Predictions of a model fitted to DFT for materials that may not exist (not simulated directly).

| formula | space group | case | method | remark | result |
|---|---|---|---|---|---|
| P-43m Cu3TaTe4(100) on F-43m SiC(100) | - | - | ML-r2SCAN+rVV10 with HSE06 band edges | - | valence band lineup (Cu₃TaTe₄ measured from SiC) 0.9 eV |
| trigonal strontium tungstate (SrWO₄) | #147 | missing oxygen atom (v_{O}) | ML-HSE06 hybrid DFT | further charges may be stable | (+1/0) donor level above the valence band 3.5 eV |